Predictions of a model fitted to DFT for possibly hypothetical materials (not simulated directly):

According to ML-r²SCAN with HSE06's shift, amorphous Sc66Al34 oxide (remark: a learned potential made the glass; this method failed a lab check) has a predicted Tauc gap of 5.6 eV.

According to ML-r²SCAN+rVV10 with HSE06 band edges, the cubic LaZn(110)/hexagonal ZnO(0001)A interface (remark: this method failed a lab check) has an n-type Schottky barrier height of 0.0 eV.